Machine-learning estimates, not calculations

estimated HSE06 predicts that the As_Hf-Mg_Hf complex in monoclinic HfO2 has a complex binding energy for total charge -1 of 0.8 eV.
ML-predicted HSE06 predicts that interstitial W atoms, q = +2 in SiC (4H) has a hopping barrier for long-range diffusion of 2.74 eV.
ML-HSE06 predicts that a N_Ga substitution beside a Hf_Ga substitution in wurtzite GaN (P63mc) (remark: shallow levels aren't counted) has a +2/+1 level, VBM-referenced of 1.05 eV.
ML-HSE06 gives Si substituting O and migrating via a O vacancy [-2] in Al2O3 (θ-phase) a kinetic barrier to long-range diffusion of 4.42 eV.